indium(001) [I4/mmm] on top of Zr5Ge3(0001) [P63/mcm] / ML-r²SCAN+rVV10 (remark: this method failed a lab check) / work per unit area to separate the interface into two free surfaces: 2.53 J m-2
iron(110) deposited on Hf-terminated strontium hafnate (101) / ML-r²SCAN+rVV10 (remark: this method failed a lab check) / reversible work per unit area to separate the interface into two free surfaces: 1.77 J m-2
Pnma Ca2SiO4(110) on P-4m2 Si3Ge(112) [diamond structure (110)] / ML-r²SCAN+rVV10 with HSE06 band edges / valence-band edge of Ca2SiO4 above that of Si3Ge: -3.57 eV
MoMgO3 (space group P21/c) / ML-DFT-HSE06 / ε∞: 6.24
YSr2OsN4 (space group P1) / ML-DFT-HSE06 / estimated electronic band gap: 0.83 eV
ZnMgRa2Ba2Te6 (space group P-1) / ML-r²SCAN+rVV10 / electron effective mass: 0.52 m₀
Th16CoNi14CuN32 (space group I4) / ML-DFT-r2SCAN / ΔHf: -1.07 eV atom⁻¹
(001)-oriented NaAs2F12 surface (space group P-1), from the bulk band edges / ML-r²SCAN+rVV10 / ionization potential (IP): 10.74 eV
V4As3 on AlSb(001) / ML-DFT-r2SCAN / γ_int: 1.12 J m-2
37Bi2O3-25Ga2O3-19Al2O3-19Nb2O5 glass (mol%) / ML-DFT-r2SCAN (remark: a learned potential made the glass) / low-frequency dielectric constant: 19.1
Hf0.69Al0.2Zr0.11O1.157N0.496 glass / ML-r²SCAN with HSE06's shift (remark: a learned potential made the glass; this method failed a lab check) / estimated band gap energy by the Tauc method: 3.70 eV
zirconium(0001) deposited on dimolybdenum boride (101) / ML-r²SCAN+rVV10 (remark: this method failed a lab check) / reversible work per unit area to separate the interface into two free surfaces: 4.70 J m-2
a-Al2O3 covered by crystalline NbZrN2 / ML-DFT-r2SCAN (remark: a learned potential made the glass) / unrelaxed W_sep: 1.16 J m-2
Cu(NO3)2 (cupric nitrate) (space group Pbca) / ML-r²SCAN+U / modulus of elasticity in shear: 10.9 GPa
Ga4CaSr2 (space group Immm) / ML-DFT-r2SCAN / estimated electronic band gap: 0.00 eV
monolayer tin monosulfide on a zirconium silicon telluride electrode / ML-r²SCAN+rVV10 with HSE06 band edges (remark: this method failed a lab check) / n-type Schottky barrier height: 1.72 eV